Throughout this document, values are a machine-learned model's estimates of what the named functional would produce, not calculations or measurements. Some random noise has been added.

If ML-predicted HSE06 is used for an arsenic substitutional on oxygen neighboring an aluminum substitutional on tin (As_O–Al_Sn) in rutile tin(IV) oxide, the resulting pair binding energy (energy cost of separating the pair) for neutral defects is about 1.95 eV.
The ML-predicted HSE06 functional places the binding energy (energy cost of separating the pair) for neutral pair from neutral constituents for Be on Y's site next to Sb on O's site in cubic Y2O3 (Ia-3) at 3.6 eV.
Entry for Ga on the Cu site adjacent to interstitial Zn (Ga_Cu–Zn_i) in cuprite (red copper oxide): ML-predicted HSE06 binding energy (energy released on pairing) for neutral defects = 2.1 eV.
When Sc$_{Al}$-H$_{i}$ in wurtzite AlN is treated with ML-predicted HSE06, the binding energy (positive if they attract) (between neutral defects) is about 0.5 eV.
According to ML-predicted HSE06, the E_b (neutral pair from neutral constituents, > 0 is attractive) for Nb at an interstitial site paired with Al at an interstitial site in gallium(III) arsenide equals 1.2 eV.
Result for a pair of adjacent defects in WS<sub>2</sub> monolayer comprising Cd substituting for W and P occupying one W site, ML-predicted HSE06 level, neutral binding energy (referenced to the two isolated neutral defects, positive if pairing is favoured): 1.3 eV.
The predicted binding energy for a pair of adjacent defects in WS<sub>2</sub> monolayer comprising an extra Ni atom on the monolayer and an empty S lattice site (remark: all defects neutral), using ML-predicted HSE06, is about 2.39 eV.
For a vacancy of As next to N on As's site in zinc-blende AlAs (F-43m), the complex binding energy (positive means attraction) for neutral defects expected from ML-predicted HSE06 is 0.8 eV.
In ML-predicted HSE06, the complex binding energy (neutral defects, positive means attraction) associated with O-site N next to Al-site Be in alpha-Al2O3 (R-3c, No. 167) is 0.6 eV.
The table lists the ML-predicted HSE06 binding energy E_b for neutral pair from neutral constituents (isolated defects minus complex) for interstitial Ta neighboring Y on the La site in rhombohedral perovskite AlLaO3 as 2.5 eV.
The table lists the ML-predicted HSE06 association energy (isolated defects minus complex) for neutral pair from neutral constituents for a vacant zinc site adjacent to carbon incorporated on the sulfur sublattice in zincblende zinc(II) sulfide (F-43m) as 1.8 eV.
Note that the ML-predicted HSE06 association energy for neutral pair from neutral constituents (positive if bound) for the (H<sub>Te</sub>–Sb<sub>Te</sub>) defect complex in zinc-blende ZnTe is about 0.9 eV.
